Calculated results with some random noise added

approximate HSE06 run on HfZrO4, interstitial Au with charge +3, ordered ferroelectric (remark: r2SCAN's barrier changed by +0.33 eV from the smaller supercell to the larger, so it may not be converged in the cell's size) finished: migration barrier (along [1 0 0]) = 3.06 eV
approximate HSE06 run on Al2O3 [C2/m], migration of interstitial magnesium, θ-phase, charge +2 finished: hopping barrier for long-range diffusion (along [0 1 0]) = 0.18 eV
approximate r2SCAN run on SnO2, Sr on Sn moving with a neighbouring V_Sn [-6], rutile (remark: The guest and the vacancy have formal charges of one sign, so they may repel, and be kept together only by the definition) finished: hopping barrier for long-range diffusion (in all three dimensions) = 2.17 eV
approximate r2SCAN run on AlN [P63mc], migration of interstitial H, wurtzite, charge +1 finished: migration energy (within the (0 0 1) plane) = 1.07 eV